Surrogate-model predictions

* Pm-3m RuAl(110) on R3m GeTe(11-20): estimated r2SCAN+rVV10 (remark: this method failed a lab check: work of separation) ideal work of separation (W_sep) 2.85 J m-2
* film of NiSi2 (110) on Pd (100): estimated r2SCAN+rVV10 ideal work of separation (W_sep) 4.11 J m-2
* Cmcm SrSn(111) on P4/mmm MnIr(112): estimated r2SCAN+rVV10 ideal work of separation (W_sep) 2.48 J m-2
* film of Ti2AlN (0001) on Rb3AuO (110): estimated r2SCAN+rVV10 (remark: this method failed a lab check: work of separation) ideal work of separation (W_sep) 1.05 J m-2
* film of TiW (100) [bcc (100)] on Mo5Ge3 (110): estimated r2SCAN+rVV10 ideal work of separation (W_sep) 4.21 J m-2
* I41/amd MoB(001) on F-43m YPtSb(100): estimated r2SCAN+rVV10 (remark: this method failed a lab check: work of separation) ideal work of separation (W_sep) 2.2 J m-2
* film of MgBe2N2 (0001) on B6P (01-12): estimated r2SCAN+rVV10 ideal work of separation (W_sep) 2.42 J m-2
* film of Ga (001) on ZrAl3 (101): estimated r2SCAN+rVV10 ideal work of separation (W_sep) 2.44 J m-2